| Crystal | Space group | Theory | Result |
|---|---|---|---|
| Ba₃PtP₂(301) surface | Pnma, no. 62 | ML-r2SCAN meta-GGA | specific surface energy 0.57 J/m2 |
| CdGaI4 | P-1 | ML-r²SCAN+rVV10 | enthalpy of formation -0.60 eV atom⁻¹ |
| YSnIrPd₂Pt₂ | C2/m, no. 12 | ML-r²SCAN+rVV10 | estimated energy band gap 0.00 eV |
| Sn₂S₅ | P2₁/m, no. 11 | ML-r²SCAN+rVV10 | estimated energy band gap 0.63 eV |